Neural-network predictions for known or invented materials (not simulated directly).

We ran ML-r2SCAN meta-GGA on CuGaCr2O8 (space group C2/c) and found that its transverse contraction ratio is 0.285.
We ran ML-r2SCAN meta-GGA on Co₃W₂P (space group P6₃/mmc, hexagonal) and found that its transverse contraction ratio is 0.266.